Machine-learning estimates, not calculations

estimated r2SCAN+rVV10 run on Au(111)/TbHg(111) stack finished: work of separation = 2.74 J/m²
estimated r2SCAN+rVV10 run on Pt6Si5(001)/BaZnOS(110) stack (remark: this method failed a lab check: work of separation) finished: work of separation = 1.94 J/m²
estimated r2SCAN+rVV10 run on Fm-3m Al(111) on I41md TaP(101) finished: work of separation = 2.62 J/m²
estimated r2SCAN+rVV10 run on ZrIr3(100)/ScPtSb(100) stack (remark: this method failed a lab check: work of separation) finished: work of separation = 3.27 J/m²
estimated r2SCAN+rVV10 run on SrNbO3(010)/BaZrN2(001) stack (remark: this method failed a lab check: work of separation) finished: work of separation = 3.18 J/m²
estimated r2SCAN+rVV10 run on ThSe(100)/Ag2BaGeS4(110) stack (remark: this method failed a lab check: work of separation) finished: work of separation = 0.86 J/m²
estimated r2SCAN+rVV10 run on GaP(110)/CaTiO3(001) stack finished: work of separation = 1.2 J/m²
estimated r2SCAN+rVV10 run on FeNi3(111)/Ta4AlC3(0001) stack finished: work of separation = 5.1 J/m²
estimated r2SCAN+rVV10 run on Ta2AlC(0001)/Ru5Si3(110) stack finished: work of separation = 5.57 J/m²
estimated r2SCAN+rVV10 run on BaAg2(011)/MgBe2N2(0001) stack (remark: this method failed a lab check: work of separation) finished: work of separation = 0.57 J/m²
estimated r2SCAN+rVV10 run on YNiBi(110)/perovskite CaSnO3(001) stack finished: work of separation = 1.91 J/m²
estimated r2SCAN+rVV10 run on NbSe2(0001)/W5Si3(110) stack finished: work of separation = 1.54 J/m²